Calculated results with some random noise added

* wurtzite GaN, single Sn atom replacing Ga directly beside substitutional As on the N site: approximate HSE06 binding energy when E_F lies at mid-gap -0.45 eV
* theta-Al2O3, nearest-neighbor pair of a V_Al vacancy and substitutional Mg on the Al sublattice: approximate HSE06 (remark: Mg_Al–v_Al can rearrange into a lower defect) transition level above valence band (-1/-2) 1.44 eV
* monoclinic HfO2, complex of N substituting for O and substitutional Sr on the Hf sublattice: approximate HSE06 ε(+3/+2) − E_V 0.93 eV
* SiC (space group P63mc), O hopping via vacancies, 4H, on C's site, paired with a vacancy of C, charge 0: approximate r2SCAN diffusion barrier (within the (0 0 1) plane) 3.27 eV
* bixbyite In2O3, first-neighbour pair formed by Mo occupying one In site and one Al atom in place of a host In atom: approximate HSE06 neutral-state association energy 0.03 eV
* diamond cubic Si (space group Fd-3m), In_Si-Se_Si complex: approximate HSE06 (remark: at or just beyond a band edge in HSE06) ε(0/-1) above the valence band maximum 1.4 eV
* monoclinic ZrO2 (space group P21/c), first-neighbour pair formed by the Sr-on-Zr substitution and one Al atom in place of a host Zr atom: approximate HSE06 energy lowering upon pairing, Al_Zr(-1) + Sr_Zr(-2) → Al_Zr–Sr_Zr(-3) 0.34 eV
* anatase (TiO2), N on O's site next to Y on Ti's site: approximate HSE06 binding energy (positive if they attract) (N_O(-1) + Y_Ti(-1) → N_O–Y_Ti(-2)) -0.99 eV
* wurtzite AlN, Be_Al-Si_Al complex: approximate HSE06 energy of the +1/0 transition above the valence band top 0.12 eV
* cubic Sc2O3 (space group Ia-3), 1NN complex of a single N atom replacing O with Zr substituting for Sc: approximate HSE06 fixed-charge binding energy for N_O(0) + Zr_Sc(+1) → N_O–Zr_Sc(+1) -0.02 eV
* HfSiO4 (space group I41/amd), Mo migration by the interstitial mechanism, zircon-type, charge +2, unpaired electrons: 2: approximate r2SCAN migration barrier (along [0 0 1]) 0.97 eV
* β-Ga2O3 (space group C2/m), Sn on Ga's site next to Zn on Ga's site: approximate HSE06 binding energy (positive if they attract) (between neutral defects) 3.93 eV
* HfZrO4 (space group Pc), substitutional F on the O site immediately neighbouring the C-on-O substitution, an ordered alloy: approximate HSE06 (remark: the host may rearrange around C_O–F_O(+7); C_O–F_O(+7) may not be converged; the host may rearrange around C_O–F_O(+5)) +7/+5 charge-state transition energy above the VBM 2.28 eV
* alpha-quartz SiO2 (space group P3221), complex of Zr substituting for Si and a vacancy on the O site: approximate HSE06 thermodynamic charge transition level (0/-1) from the valence band 6.5 eV